Machine-learning estimates, not calculations

- Fm-3m Ni(100) on Pm-3m NdCd(100): surrogate r2SCAN+rVV10 work of separation W_sep 3.92 J m-2
- YIr2 (100) deposited on La2Si2O7 (011): surrogate r2SCAN+rVV10 (remark: this method failed a lab check: work of separation) work of separation W_sep 2.18 J m-2
- Sr2Nb5O9 (001) deposited on MgGeP2 (001): surrogate r2SCAN+rVV10 (remark: this method failed a lab check: work of separation) work of separation W_sep 1.29 J m-2
- Fm-3m ZrN(100) on P4/mmm PdHg(101): surrogate r2SCAN+rVV10 work of separation W_sep 2.08 J m-2
- I-42d CuInTe2(001) on F-43m AlSb(100): surrogate r2SCAN+rVV10 work of separation W_sep 1.94 J m-2
- Ca (110) deposited on SrHCl (001): surrogate r2SCAN+rVV10 (remark: this method failed a lab check: work of separation) work of separation W_sep 0.25 J m-2
- Im-3m Cr(100) on Cmcm Sr2Ta2O7(010): surrogate r2SCAN+rVV10 (remark: this method failed a lab check: work of separation) work of separation W_sep 1.25 J m-2
- LiTl (100) deposited on SrBi2Ta2O9 (100): surrogate r2SCAN+rVV10 (remark: this method failed a lab check: work of separation) work of separation W_sep 1.72 J m-2
- Ag2ZnSnS4 (001) deposited on RuS2 (100): surrogate r2SCAN+rVV10 work of separation W_sep 0.82 J m-2
- InGaZnO4 (11-20) deposited on HfSiO4 (101): surrogate r2SCAN+rVV10 work of separation W_sep 1.59 J m-2
- Li (100) deposited on SrCuAs (10-12): surrogate r2SCAN+rVV10 (remark: this method failed a lab check: work of separation) work of separation W_sep 1.08 J m-2
- Ta (111) deposited on Pt2Si (100): surrogate r2SCAN+rVV10 work of separation W_sep 4.57 J m-2
- Fm-3m Co2MnGe(100) on Pm-3m SrMg(100): surrogate r2SCAN+rVV10 work of separation W_sep 3.19 J m-2
- I-42m NiSi3P4(100) on Pca21 ZrO2(100): surrogate r2SCAN+rVV10 work of separation W_sep 1.02 J m-2
- interface between Na (110) and SrO (110): surrogate r2SCAN+rVV10 (remark: this method failed a lab check: a work of adhesion's change between two substrates) work of separation W_sep 0.81 J m-2
- TcP3 (100) deposited on LiO (0001): surrogate r2SCAN+rVV10 work of separation W_sep 3.16 J m-2